Rough figures, taken from calculations and perturbed at random

approximate HSE06 gives a nearest-neighbor N_O–V_O pair in cubic Y2O3 (Ia-3) a (+2/+1) defect level above the top of the valence band of 2.16 eV.

approximate HSE06 predicts that a nearest-neighbor C_Al–Si_Al pair in alpha-Al2O3 has a (+1/0) defect level above the top of the valence band of 4.86 eV.

approximate HSE06 predicts that Ga on Hf's site next to Mg on Hf's site in HfZrO4 (Pc) (an ordered alloy) (remark: the host may rearrange around Ga_Hf–Mg_Hf(+1); the host may rearrange around Ga_Hf–Mg_Hf(0)) has a (+1/0) defect level above the top of the valence band of 0.94 eV.

approximate HSE06 gives Ca on Hf's site next to Ti on Hf's site in monoclinic HfO2 (P21/c) a (-2/-3) defect level above the top of the valence band of 4.26 eV.